Estimated by a model fitted to DFT

Formula & Functional & Remark & Result \\
\hline
Fm-3m Ag(111) on Pm-3m RbHgF3(110) & ML-r²SCAN+rVV10 & this method failed a lab check: work of separation & work of separation (WoS) 1.1 J m⁻² \\
I-42d SiO2(100) on Fd-3m Y2Ti2O7(110) & ML-r²SCAN+rVV10 & - & work of separation (WoS) 1.9 J m⁻² \\
Fd-3m ZrMo2(110) on Pm-3m Sc3InN(110) & ML-r²SCAN+rVV10 & - & work of separation (WoS) 3.1 J m⁻² \\
oP$_{10}$-CrB$_{4}$ (101) on top of CuAu-I-type MnPt (001) & ML-r²SCAN+rVV10 & - & work of separation (WoS) 3.9 J m⁻² \\
orthorhombic Ni$_{2}$Si (100) on top of antifluorite Ir$_{2}$P (110) & ML-r²SCAN+rVV10 & - & work of separation (WoS) 3.6 J m⁻² \\
I4/mcm Mo2B(211) on Pm-3m ThRh3(100) & ML-r²SCAN+rVV10 & - & work of separation (WoS) 5.1 J m⁻² \\
Cu(001) on K-ended KMgF3(001) (cubic perovskite structure) & ML-r²SCAN+rVV10 & this method failed a lab check: a work of adhesion's change between two substrates & interfacial cleavage energy 0.3 J m⁻² \\
Pm-3m LaMg(111) on I-42d SiO2(100) & ML-r²SCAN+rVV10 & this method failed a lab check: work of separation & work of separation (WoS) 2.8 J m⁻² \\